Surrogate-model predictions

According to surrogate HSE, a complex of Mg incorporated on the Hf sublattice and Se incorporated on the O sublattice in HfO2 [Pca2_1] has a binding energy of the complex (Mg_Hf^{×} + Se_O^{••} ⇌ (Mg_Hf-Se_O)^{••}, isolated defects minus complex) of 3.4 eV.

At the ML-HSE level, Ba on C's site next to interstitial Li in 4H-SiC [P63mc] shows a binding energy of the complex (Ba_C^{×} + Li_i^{•} ⇌ (Ba_C-Li_i)^{•}, isolated defects minus complex) of 1.18 eV.